Q: What does ML-r2SCAN+rVV10 give for VCl₃ (2L) (remark: this method failed a lab check)?
A: The work of separation is 0.20 J m-2.

Task: estimate the ML-r2SCAN+rVV10 result for bilayer Ti2GeAsSe2 (remark: this method failed a lab check).
Answer: work of separation 0.42 J m-2

Task: estimate the ML-r2SCAN+rVV10 result for Zr₅As₂Se₄ (2L) (remark: this method failed a lab check).
Answer: work of separation 0.38 J m-2

Task: estimate the ML-r2SCAN+rVV10 result for FeBr₂ (2L) (remark: this method failed a lab check).
Answer: work of separation 0.21 J m-2

Q: What does ML-r2SCAN+rVV10 give for Sb₂Se₂S (2L) (remark: this method failed a lab check)?
A: The work of separation is 0.30 J m-2.

Q: What does ML-r2SCAN+rVV10 give for NbAgP₂S₆ (2L) (remark: this method failed a lab check)?
A: The work of separation is 0.25 J m-2.

Task: estimate the ML-r2SCAN+rVV10 result for bilayer Mn2Bi2Te5 (remark: this method failed a lab check).
Answer: work of separation 0.32 J m-2

Task: estimate the ML-r2SCAN+rVV10 result for bilayer BaPSe3 (remark: this method failed a lab check).
Answer: work of separation 0.25 J m-2

Q: What does ML-r2SCAN+rVV10 give for MoCoTeO₆ (2L) (remark: this method failed a lab check)?
A: The work of separation is 0.54 J m-2.

Task: estimate the ML-r2SCAN+rVV10 result for AgNH₃Br (2L) (remark: this method failed a lab check).
Answer: work of separation 0.33 J m-2

Task: estimate the ML-r2SCAN+rVV10 result for bilayer Cu2PTe2 (remark: this method failed a lab check).
Answer: work of separation 0.36 J m-2

Task: estimate the ML-r2SCAN+rVV10 result for bilayer ZrNbS4 (remark: this method failed a lab check).
Answer: work of separation 0.33 J m-2

Task: estimate the ML-r2SCAN+rVV10 result for bilayer VSe2Cl2 (remark: this method failed a lab check).
Answer: work of separation 0.23 J m-2

Task: estimate the ML-r2SCAN+rVV10 result for ThBiS₆ (2L) (remark: this method failed a lab check).
Answer: work of separation 0.30 J m-2

Task: estimate the ML-r2SCAN+rVV10 result for Ta₂Te₃O₁₀ (2L) (remark: this method failed a lab check).
Answer: work of separation 0.52 J m-2